Estimated by a model fitted to DFT

| formula | functional | remark | result |
|---|---|---|---|
| FePt(100) [P4/mmm] on a Sr2GeSe4(100) [Ama2] substrate | estimated r2SCAN+rVV10 | this method failed a lab check: work of separation | interface separation energy 1.4 J m⁻² |
| ZrTe3(001) [P21/m] on an Au(100) [Fm-3m] substrate | estimated r2SCAN+rVV10 | - | interface separation energy 1.11 J m⁻² |
| Au(110) [Fm-3m] on a CuBS2(101) [I-42d] substrate | estimated r2SCAN+rVV10 | this method failed a lab check: work of separation | interface separation energy 1.52 J m⁻² |
| interface between Au(001) and diamond-structured C(001) | estimated r2SCAN+rVV10 | this method failed its lab check | work of interfacial separation per unit area 2.25 J m⁻² |
| Pm-3m MgPd(110) on Cmcm LaRh(010) | estimated r2SCAN+rVV10 | - | interface separation energy 1.7 J m⁻² |
| YCo5(10-10) [P6/mmm] on a Mo3B2(100) [P4/mbm] substrate | estimated r2SCAN+rVV10 | - | interface separation energy 5.19 J m⁻² |
| Al2O3(01-12) [R-3c] on a Sr2Ge(100) [Pnma] substrate | estimated r2SCAN+rVV10 | - | interface separation energy 1.01 J m⁻² |
| Pt(100) [Fm-3m] on a NiS(10-11) [R3m] substrate | estimated r2SCAN+rVV10 | - | interface separation energy 2.72 J m⁻² |